| Formula | Space group | Case | Functional | Remark | (1+/0) CTL above the VBM [eV] |
|---|---|---|---|---|---|
| ScN | Fm-3m | C on N's site | ML-DFT-HSE06 | further charges may be stable | 0.08 |
| Cd2OSe | I-42d | vacancy on the Se sublattice | ML-DD-RSH-CAM | further charges may be stable | 1.09 |
| CuGa3As2Te2 | P-4m2 | Ge at the Ga position | ML-DFT-HSE06 | further charges may be stable | 0.90 |
| Eu2Mg3Co6Sn2F38 | Cm | Co on the Mg site | ML-DFT-HSE06 | further charges may be stable | 1.76 |
| y-YPS | - | vanadium at the Y position | ML-DFT-HSE06 | further charges may be stable | 1.90 |
| anhydrous magnesium sulfate | F-43m | C at the O position | ML-r²SCAN with HSE06 band edges | further charges may be stable | 2.68 |
| Ca2Hf7O16 | R-3 | Nb on Hf's site | ML-DFT-HSE06 | further charges may be stable | 3.99 |
| Ag10Si4O13 | P-1 | Sr at the Ag position | ML-DFT-HSE06 | further charges may be stable | 1.60 |
| germanium(IV) oxide | Pbca | vacancy on the O sublattice | ML-DFT-HSE06 | further charges may be stable | 2.97 |
| calcium gallium sulfide | Cccm | Ga on the Ca site | ML-DFT-HSE06 | further charges may be stable | 1.51 |
| Ga2Si2O7 | P2_1/c | Ru at the Ga position | ML-r²SCAN with HSE06 band edges | further charges may be stable | 2.74 |
| BaSrZn2O2Se2 | P3m1 | Li on Sr's site | ML-DD-RSH-CAM | further charges may be stable | 0.50 |
| indium titanate | Pnma | N at the O position | ML-DFT-HSE06 | further charges may be stable | 1.57 |
| BaCaCd4As4 | P2_1 | vacancy on the As sublattice | ML-DFT-HSE06 | further charges may be stable | 0.79 |
| Mg2SnSiP4 | I-4 | vacancy on the Si sublattice | ML-DFT-HSE06 | further charges may be stable | 0.62 |
| antifluorite diberyllium carbide | - | As at the C position | ML-DFT-HSE06 | further charges may be stable | 1.99 |